1. hexagonal MoS₂(0001)/tetragonal LiOH(001) junction: ML-r2SCAN+rVV10 with HSE06 band edges conduction offset (film less substrate) -4.20 eV
2. rhombohedral Sb₂Te₃(0001)/cubic CdSe(110) junction: ML-r2SCAN+rVV10 with HSE06 band edges conduction offset (film less substrate) -0.17 eV
3. cubic Ar(111)/orthorhombic Y₃TaO₇(010) junction: ML-r2SCAN+rVV10 with HSE06 band edges conduction offset (film less substrate) 1.03 eV
4. tetragonal RuIn₃(101)/orthorhombic Si₂N₂O(110) junction: ML-r2SCAN+rVV10 with HSE06 band edges conduction offset (film less substrate) -3.67 eV
5. F-43m SiGe(110) on Pm-3m BaSnO3(110), fit 2: ML-r2SCAN+rVV10 with HSE06 band edges conduction offset (film less substrate) 1.49 eV
6. perovskite SrBiO₃(010)/cubic Li₃Sb(100) junction, fit 3: ML-r2SCAN+rVV10 with HSE06 band edges conduction offset (film less substrate) -1.09 eV
7. tetragonal ZrO₂(100)/rhombohedral MgCN₂(01-12) junction: ML-r2SCAN+rVV10 with HSE06 band edges conduction offset (film less substrate) -0.44 eV
8. cubic K₂SiF₆(111)/columbite MgNb₂O₆(100) junction: ML-r2SCAN+rVV10 with HSE06 band edges conduction offset (film less substrate) 1.66 eV
9. P-4m2 AlGaAs2(100) [zincblende (110)] on Pbcn CaNb2O6(100): ML-r2SCAN+rVV10 with HSE06 band edges conduction offset (film less substrate) -1.22 eV
10. orthorhombic Sb₂Se₃(100)/cubic KMnF₃(110) junction: ML-r2SCAN+rVV10 with HSE06 band edges conduction offset (film less substrate) -2.78 eV
11. tetragonal Ag₂BaGeS₄(001)/cubic AgCl(100) junction: ML-r2SCAN+rVV10 with HSE06 band edges conduction offset (film less substrate) 0.05 eV
12. cubic KBr(100)/tetragonal Pb₂ZrTiO₆(110) [perovskite (100)] junction: ML-r2SCAN+rVV10 with HSE06 band edges conduction offset (film less substrate) 1.43 eV
13. C2/m Al2O3(100) on Cmce Ba2PdF6(100): ML-r2SCAN+rVV10 with HSE06 band edges conduction offset (film less substrate) 3.02 eV
14. orthorhombic Sc₂Te₃(001)/trigonal Te(10-10) junction: ML-r2SCAN+rVV10 with HSE06 band edges conduction offset (film less substrate) 0.03 eV
15. I41/amd ScPO4(110) on P63mc CdS(11-20): ML-r2SCAN+rVV10 with HSE06 band edges conduction offset (film less substrate) 2.02 eV
16. SiC(110) [F-43m]/cubic CsAu(110) junction: ML-r2SCAN+rVV10 with HSE06 band edges conduction offset (film less substrate) 0.62 eV
17. wurtz-stannite AgCd₂GaS₄(100)/orthorhombic YF₃(010) junction: ML-r2SCAN+rVV10 with HSE06 band edges conduction offset (film less substrate) -3.64 eV
18. tetragonal ZnGa₂S₄(100)/orthorhombic AlGaN₂(010) [wurtzite (10-10)] junction: ML-r2SCAN+rVV10 with HSE06 band edges conduction offset (film less substrate) -1.04 eV
19. cubic Xe(111)/tetragonal AgAlS₂(110) junction: ML-r2SCAN+rVV10 with HSE06 band edges conduction offset (film less substrate) 2.49 eV
20. P63/mmc MoSe2(0001) on P3121 Te(10-10): ML-r2SCAN+rVV10 with HSE06 band edges conduction offset (film less substrate) 0.38 eV
21. tetragonal PrOBr(001)/orthorhombic BaTiO₃(010) junction: ML-r2SCAN+rVV10 with HSE06 band edges (remark: 4f levels left out) conduction offset (film less substrate) 1.14 eV
22. cubic LiBr(100)/tetragonal AgIn₅Se₈(001) junction: ML-r2SCAN+rVV10 with HSE06 band edges conduction offset (film less substrate) 3.87 eV
23. hexagonal GaN(10-10)/rhombohedral NaInSe₂(10-14) junction: ML-r2SCAN+rVV10 with HSE06 band edges conduction offset (film less substrate) 1.18 eV
24. orthorhombic Na₂PtO₂(011)/rhombohedral IrF₃(10-14) junction, fit 2: ML-r2SCAN+rVV10 with HSE06 band edges conduction offset (film less substrate) 0.11 eV